cubic MnZn (Fd3̄m) was studied in ML-r²SCAN, where its plasma frequency equals 4.95 eV.

the cubic ThO₂(110)/orthorhombic YF₃(010) interface was studied in ML-r²SCAN+rVV10 (remark: this method failed a lab check), where its work of separation equals 1.00 J/m².

amorphous Ge19Si43S38 was studied in ML-r²SCAN+rVV10 (remark: a learned potential made the glass), where its formation energy equals -0.21 eV/atom.

Within ML-r²SCAN+D3, amorphous As₀.₁₅Te₀.₆₄Se₀.₂₁ (remark: a learned potential made the glass) is found to have a formation energy of 0.09 eV/atom.

trigonal cadmium monochloride (CdCl) (P3̄m1) was studied in ML-r²SCAN+rVV10, where its formation energy equals -0.98 eV/atom.

Within ML-r²SCAN+U, monoclinic Cr(SO₄)F (C2/c) (300 K) is found to have an isotopically pure lattice thermal conductivity of 5.9 W/(m K).

Within ML-r²SCAN, KIn4Ag11Au11 (I4/mcm) is found to have a plasma frequency of 4.90 eV.

monoclinic Ba₁₅LaCu₈O₂₄ (C2) was studied in ML-HSE06, on the structure from r²SCAN+U, where its electronic permittivity equals 4.39.

Within ML-HSE06, amorphous La₀.₄₁Si₀.₂₆Al₀.₂₅Ta₀.₀₈O₁.₇₁ (remark: a learned potential made the glass) is found to have an estimated gap with tail states of 5.52 eV.

BL AcI₃ was studied in ML-r²SCAN+rVV10 (remark: this method failed a lab check), where its work of separation equals 0.207 J/m².

Y3RhTa5 (P-62m) was studied in ML-r²SCAN, where its shear modulus equals 44.2 GPa.

Hf2Ni on BeTe(001) was studied in ML-r²SCAN, where its interface energy equals 0.46 J/m².

Within ML-r²SCAN+U, triclinic Co₂Nb₄O₉ (P1̄) is found to have a hole mass of 3.8 m_e.

Within ML-r²SCAN+rVV10, tetragonal Ra₄BiSbO (I4mm) (remark: without LO-TO splitting) is found to have a highest zone-center phonon frequency of 217 cm-1.

tetragonal Ca₂Pd₂Pt₄P (I4/mmm) was studied in ML-r²SCAN, where its formation energy equals -0.86 eV/atom.

Within ML-r²SCAN+rVV10, CaLu2ZrS6 (C2/c) is found to have a formation energy of -2.19 eV/atom.

Within ML-r²SCAN, monoclinic Hf₂Sc₃Bi₂ (C2/m) is found to have a bulk modulus of 76 GPa.

K10Co5Ge2Sb3O30 (Cm) was studied in ML-HSE06, where its estimated band gap equals 2.31 eV.

Within ML-HSE06, O vacancy in BiGaO3 (Pcca) (remark: further charges may be stable) is found to have a transition level above valence band (+1/0) of 2.44 eV.

The (011̄5) face of rhombohedral Hf₄CN₂ (R3̄m) was studied in ML-r²SCAN, where its work function equals 3.33 eV.

Within ML-r²SCAN, ScCoInTe (P4/nmm) is found to have a bulk modulus of 62 GPa.

Within ML-r²SCAN+rVV10, the monoclinic Zn₃Mo₂O₉(102̄)/monoclinic ZrS₃(001) interface (remark: this method failed a lab check) is found to have a work of separation of 0.28 J/m².

the ZrC(100)/PtS₂ monolayer contact was studied in ML-r²SCAN+rVV10, where its unrelaxed work of separation equals 0.84 J/m².

the junction between LaSc₀.₇₅Ga₀.₂₅O₃ and SrHfO₃, (001) orientation, at the in-plane lattice constant of SrSnO₃ was studied in an ML model of a dielectric-dependent hybrid + spin-orbit coupling (remark: this method failed a lab check), where its electron barrier from the first layer into the second equals -0.46 eV.